Learned estimates of DFT results

When the (1 0 1) facet of InI2Cl in P1, No. 1 is calculated with ML-r²SCAN+rVV10, the E_surf is 0.18 J/m2.
We ran ML-r2SCAN on the (0 1 -2) facet of Ba24FePu5O36 in P1, No. 1 and found that its E_surf is 0.62 J/m2.